{"compound": "tetragonal TiIn2Ni", "space_group": "I4/mmm", "method": "ML-r²SCAN", "D_calc [g/cc]": 7.87}
{"compound": "orthorhombic La4O4S3", "space_group": "Amm2", "system": "absolute temperature 300 K", "method": "ML-r²SCAN", "median τ of heat-carrying phonons [ps]": 14.1}
{"compound": "tetragonal RhPd4Zn2Ga", "space_group": "P4/mmm", "method": "ML-r²SCAN", "free-carrier plasma energy without interband screening [eV]": 4.12}
{"compound": "ZnSiTe3", "space_group": "P-31m", "method": "ML-r²SCAN+rVV10", "constant-volume specific heat capacity at 298 K [J g⁻¹ K⁻¹]": 0.248}
{"compound": "triclinic Nb2MoO6(SO4)2", "space_group": "P-1", "method": "ML-r²SCAN+rVV10 shifted to the HSE06 gap", "direct-transition absorption coefficient α(589 nm) [per μm]": 0.0}
{"compound": "tetragonal ordered Zr7ScAl0.5Ga3.5N8", "space_group": "P4/mmm", "method": "ML-r²SCAN", "interband ε_2 at 3 eV": 10.1}
{"compound": "tetragonal SrMgAu2", "space_group": "P4/mmm", "method": "ML-r²SCAN", "maximum plasma energy ħω_p [eV]": 6.58}
{"compound": "cubic MgIrPtIn", "space_group": "F-43m", "method": "ML-r²SCAN", "opaque-surface solar absorptance α_sol [%]": 38.1}